Estimates from a network trained on simulations for real and hypothetical materials:

Fe<sub>2</sub>Ti contact to AlN(000-1)
functional: ML-r²SCAN with HSE06 band edges
remark: this method failed a lab check
Schottky barrier Φ<sub>n</sub>: 2.0 eV

YAu contact to InAs(100)
functional: ML-r²SCAN with HSE06 band edges
remark: this method failed a lab check
Schottky barrier Φ<sub>n</sub>: -0.7 eV

V<sub>5</sub>Si<sub>3</sub> contact to 6H-SiC(0001)
functional: ML-r²SCAN with HSE06 band edges
remark: this method failed a lab check
Schottky barrier Φ<sub>n</sub>: 1.0 eV

CoSn<sub>2</sub> contact to Si(100), with Mg segregated at the interface
functional: ML-r²SCAN with HSE06 band edges
remark: this method failed a lab check
Schottky barrier Φ<sub>n</sub>: 0.5 eV

NiSb contact to c-BN(110)
functional: ML-r²SCAN with HSE06 band edges
remark: this method failed a lab check
Schottky barrier Φ<sub>n</sub>: 2.8 eV

MoNi4 on 6H-SiC(0001)
functional: ML-r²SCAN with HSE06 band edges
remark: this method failed a lab check
Schottky barrier Φ<sub>n</sub>: 1.3 eV

W<sub>2</sub>B contact to c-BN(001)
functional: ML-r²SCAN with HSE06 band edges
remark: this method failed a lab check
Schottky barrier Φ<sub>n</sub>: 3.0 eV

TiFe<sub>2</sub> contact to 4H-SiC(0001)
functional: ML-r²SCAN with HSE06 band edges
remark: this method failed a lab check
Schottky barrier Φ<sub>n</sub>: 1.2 eV

Ta<sub>3</sub>Sn contact to InGaAs<sub>2</sub>(001)
functional: ML-r²SCAN with HSE06 band edges
remark: this method failed a lab check
Schottky barrier Φ<sub>n</sub>: 0.0 eV

PtGa2 on ZnO(10-10)
functional: ML-r²SCAN with HSE06 band edges
remark: this method failed a lab check
Schottky barrier Φ<sub>n</sub>: 0.0 eV

V<sub>2</sub>B<sub>3</sub> contact to AlGaAs<sub>2</sub>(110)
functional: ML-r²SCAN with HSE06 band edges
remark: this method failed a lab check
Schottky barrier Φ<sub>n</sub>: 0.7 eV

PtTe<sub>2</sub> contact to GaAs(100)
functional: ML-r²SCAN with HSE06 band edges
remark: this method failed a lab check
Schottky barrier Φ<sub>n</sub>: 0.9 eV